Output of a DFT surrogate for possibly hypothetical materials (not calculations)

At the ML-r2SCAN+U and HSE06 level, triclinic SrCa5Si6O18 (space group P-1) shows a birefringence of 0.012.
According to ML-r2SCAN, CeZr7O16 (space group P-1) has a birefringence of 0.081.
At the ML-HSE06 level, BaNb2O6 (space group P21/m) shows a birefringence of 0.171.
According to ML-r2SCAN, of the electrons alone, at long wavelengths, tetragonal Zr3GeTe8 (space group I-42m) has a birefringence of 0.736.
At the ML-r2SCAN level, cubic Cr3CoTePtO15 (space group Fm-3) shows a birefringence of 0.028.
At the ML-HSE06, on the structure from r2SCAN, of the electrons alone, at long wavelengths level, orthorhombic Al3LuO6 (space group Cmcm) shows a birefringence of 0.037.
At the ML-HSE06 level, orthorhombic Fe8O21 (space group Fmm2) shows a birefringence of 0.344.
At the ML-r2SCAN level, Ga7CN8 (space group P3) shows a birefringence of 0.080.
According to ML-HSE06, monoclinic C2H6BaAs8O4 (space group C2/c) has a birefringence of 0.231.
At the ML-HSE06 level, tetragonal Ag2PoCl4 (space group P4/mmm) shows a birefringence of 0.234.
According to ML-HSE06, Ca2BiSbO6 (space group P21/m) has a birefringence of 0.088.
At the ML-r2SCAN+U and HSE06 level, monoclinic Fe2TiCeH3O6 (space group P21/m) shows a birefringence of 0.093.
According to ML-r2SCAN and r2SCAN+rVV10, rhombohedral MgLiCl3 (space group R3c) has a birefringence of 0.004.
At the ML-HSE06 level, BaCr3In3Se2S7 (space group P1) shows a birefringence of 0.239.
According to ML-HSE06, rhombohedral BiYCa2O6 (space group R-3) has a birefringence of 0.032.
At the ML-r2SCAN level, Cd3GaAs3 (space group Pnma) shows a birefringence of 0.273.
At the ML-r2SCAN level, Mg2V2O7 (space group C2/m) shows a birefringence of 0.141.
According to ML-HSE06, on the structure from r2SCAN+U+rVV10, of the electrons alone, at long wavelengths, orthorhombic WCs3O7 (space group Cmcm) has a birefringence of 0.123.
According to ML-r2SCAN, YVO4 (space group C2/c) has a birefringence of 0.138.
According to ML-r2SCAN, of the electrons alone, at long wavelengths, rhombohedral Sn6Zn7Mg6Se15S4 (space group R3) has a birefringence of 0.090.
According to ML-r2SCAN+rVV10 and HSE06, C4H8Cl2FeO2 (space group C2/c) has a birefringence of 0.056.
At the ML-r2SCAN level, monoclinic ScLaGe2O7 (space group C2) shows a birefringence of 0.050.
According to ML-r2SCAN, orthorhombic Sn2GeO6 (space group Pnma) has a birefringence of 0.069.
At the ML-r2SCAN level, RbMo2SbS8 (space group C2/c) shows a birefringence of 0.564.
According to ML-PBE0, of the electrons alone, at long wavelengths, K3(B12H12)Br (space group R-3m) has a birefringence of 0.005.
At the ML-HSE06, on the structure from r2SCAN+U, of the electrons alone, at long wavelengths level, Cs2NiW2O8 (space group P-1) shows a birefringence of 0.060.
At the ML-r2SCANh, of the electrons alone, at long wavelengths level, Lu2Mg2SiO7 (space group P-421m) shows a birefringence of 0.024.
At the ML-r2SCAN level, Cs5KTi2O7 (space group Pc) shows a birefringence of 0.027.
According to ML-r2SCAN and r2SCAN+rVV10, orthorhombic Zn2Ga3H12PtC6 (space group Cmc21) has a birefringence of 0.250.
According to ML-r2SCAN, of the electrons alone, at long wavelengths, rhombohedral InCsSe2 (space group R-3m) has a birefringence of 0.341.
According to ML-HSE06, orthorhombic BaCuW2O6 (space group Pmn21) has a birefringence of 0.455.
At the ML-r2SCANh, of the electrons alone, at long wavelengths level, triclinic NbLiB2O6 (space group P-1) shows a birefringence of 0.210.